Compound  Symmetry  Theory  Estimated bandgap [eV]
rhombohedral GeLi3Sb3Te7  R3  ML-HSE06  1.0
KNaCa2Al2H12  P1  ML-HSE06  3.9